amorphous Ge39Si14In47 by ML-r2SCAN+rVV10 (remark: a learned potential made the glass) -> formation energy 0.10 eV per atom
amorphous aluminum-tellurium-selenium (12 at.% Al, 36 at.% Te and 52 at.% Se) by ML-r2SCAN+rVV10 (remark: a learned potential made the glass) -> formation energy -0.19 eV per atom
amorphous germanium-arsenic-tellurium-sulfur (52 at.% Ge, 10 at.% As, 16 at.% Te and 22 at.% S) by ML-r2SCAN+rVV10 (remark: a learned potential made the glass) -> formation energy 0.00 eV per atom
amorphous tellurium-hydrogen (63 at.% Te and 37 at.% H, 1.831 g/cc) by ML-r2SCAN+rVV10 (remark: a learned potential made the glass) -> formation energy 0.11 eV per atom
a-Si20Ti8.6Zn7.1O64.3 by ML-r2SCAN+rVV10 (remark: a learned potential made the glass) -> formation energy -2.83 eV per atom
amorphous niobium-phosphorus-selenium (52 at.% Nb, 9 at.% P and 39 at.% Se) by ML-r2SCAN+rVV10 (remark: a learned potential made the glass) -> formation energy -0.68 eV per atom
a-Ti23.6Bi6.1Ta4O66.3 by ML-r2SCAN+rVV10 (remark: a learned potential made the glass) -> formation energy -2.98 eV per atom
amorphous Ge30P11Te59 by ML-r2SCAN+rVV10 (remark: a learned potential made the glass) -> formation energy 0.10 eV per atom
amorphous indium-arsenic-selenium (14 at.% In, 36 at.% As and 50 at.% Se) by ML-r2SCAN+rVV10 (remark: a learned potential made the glass) -> formation energy -0.19 eV per atom
amorphous indium-selenium (28 at.% In and 72 at.% Se) by ML-r2SCAN+rVV10 (remark: a learned potential made the glass) -> formation energy -0.37 eV per atom
a-Si22.4Al12.4Hf3.9O41.7N19.6 by ML-r2SCAN+rVV10 (remark: a learned potential made the glass) -> formation energy -2.43 eV per atom
a-Si20.4P10.5Ba2O63.1N4 by ML-r2SCAN+rVV10 (remark: a learned potential made the glass) -> formation energy -2.67 eV per atom
amorphous iron-cobalt-tantalum-phosphorus alloy (41 at.% Fe, 32 at.% Co, 12 at.% Ta and 15 at.% P) by ML-DFT-r2SCAN (remark: a learned potential made the glass) -> formation energy -0.11 eV per atom
a-W16.7Ba13.7La2.3O67.3 by ML-r2SCAN+rVV10 (remark: a learned potential made the glass) -> formation energy -2.81 eV per atom
amorphous Si66Al22Y12 oxynitride with 53% N by ML-r2SCAN+rVV10 (remark: a learned potential made the glass) -> formation energy -2.07 eV per atom
a-Si23.5Mg17O50.6N8.9 by ML-r2SCAN+rVV10 (remark: a learned potential made the glass) -> formation energy -2.68 eV per atom